# A fitted model's guesses

compound, symmetry, method, remark, result
Na3CrH7, Cm, ML-DFT-r2SCAN, -, vibrational free energy (298 K) 113 meV/atom
B16H18Cl2N2OZn, P-1, ML-r²SCAN + spin-orbit coupling, -, conduction spin splitting coefficient α 0.0000 eV Å
La15V10Ga9Si6C, I4/mcm, ML-DFT-r2SCAN, -, universal anisotropy index 0.253
LaAl2O2N, P-3m1, ML-DFT-r2SCAN, -, colour CIELAB (L*) 65.5
AgCoSi3O8, P-1, ML-DFT-r2SCAN, -, highest phonon frequency 1190 cm-1
Sr6Rh2Si, Immm, ML-DFT-r2SCAN, -, resistivity times mean free path along best axis 36.0 ×10⁻¹⁶ Ω m²
Ru2(PN4)I, Pnma, ML-r²SCAN+U, -, distance to the next valence band of its spin 0.006 eV
V10Cu6Mo3W4, P31m, ML-DFT-r2SCAN, "probably metallic, and in good metals electrons carry most of the heat", minimum lattice thermal conductivity 1.10 W/(m K)
La3ScNi8, P3m1, ML-DFT-r2SCAN, -, states at the Fermi level 0.584 per eV per atom
ordered AgIn0.5Ga0.5TeSe, C2, ML-r²SCAN+rVV10, -, Poisson ratio 0.371
CsTi2Bi2, I4/mmm, ML-DFT-r2SCAN, -, cohesive energy 3.30 eV/atom
TaCu4Rh5, P4/mmm, ML-DFT-r2SCAN, -, absorption of a small sphere in water (400 to 700 nm) 13.0 μm²/μm³
HfPd2Mn2, I4/mmm, ML-DFT-r2SCAN, -, interband ε2 (1.5 eV) 22.3
TiCuAgBiF12, P1, ML-DFT-HSE06, -, estimated least direct gap 2.42 eV
MgTi5O11, Pnma, ML-DFT-r2SCAN, -, vibrational free energy (200 K) 66.6 meV/atom
Ba2TiSi2O8(100) (P4bm) with a HfSe3(001) (P21/m) overlayer, -, ML-r²SCAN+rVV10, -, shortest distance across 2.79 Å